amorphous Y33Ta31Ga27Si9 oxide / ML-r2SCAN+rVV10 (remark: a learned potential made the glass) / density ρ: 6.02 g/cm^3
HoCu4Au (F-43m, cubic) / ML-DFT (r2SCAN) / formation enthalpy: -0.37 eV atom⁻¹
La3Se2SI3 (P3m1, trigonal), (10-13) slab / ML-r2SCAN+D4 / surface energy: 0.29 J m⁻²
P-31m SrSb2O6(11-20) on I-42d CuGaS2(110) / ML-r2SCAN+rVV10 with HSE06 band edges / valence band discontinuity ΔEv (positive if higher in the film): -3.15 eV
Cr8Al2Si (C2/m, monoclinic), neutral vacancy on the Cr sublattice (V_Cr), μ_Cr at the Cr-rich limit / ML-DFT (r2SCAN) / defect formation enthalpy ΔHf: 1.30 eV
Mg2SiO4(100) (Pnma)/TbPO4(110) (I41/amd) / ML-r2SCAN+rVV10 with HSE06 band edges (remark: 4f levels left out) / valence band discontinuity ΔEv (positive if higher in the film): 0.97 eV
a-As0.33Te0.35S0.32 / ML-r2SCAN+rVV10 (remark: a learned potential made the glass) / density ρ: 4.41 g/cm^3
GaGeH3CO3 (P-1) / ML-r2SCAN+D4 / estimated Eg: 4.43 eV
a-Al0.18Te0.47Se0.35 / ML-r2SCAN+rVV10 (remark: a learned potential made the glass) / Young modulus: 21.0 GPa
Na3Ag4Sn4 (I-43m, cubic), (100) slab / ML-DFT (r2SCAN) / surface energy: 0.53 J m⁻²
La6CSe5 (C2/m, monoclinic) / ML-DFT (r2SCAN) / G: 39.6 GPa
Mo2C(111) (Pbcn) on YTaO4(001) (P2/c) / ML-r2SCAN+rVV10 with HSE06 band edges (remark: this method failed a lab check) / n-type Schottky barrier: 1.27 eV
Si3B3Au3SeS3 (Pnma) / ML-r2SCAN+rVV10, averaged at 300 K / average effective mass of holes: 0.56 m0
bilayer of Sb4S3Se3 / ML-r2SCAN+rVV10 (remark: this method failed a lab check) / separation energy per unit area: 0.306 J m⁻²
TiMo3Si2 (P4mm, tetragonal) / ML-DFT (r2SCAN) / formation enthalpy: -0.42 eV atom⁻¹
Co(0001) bonded to HfGeO4(112) / ML-r2SCAN+rVV10 with HSE06 band edges / n-type Schottky barrier: 2.81 eV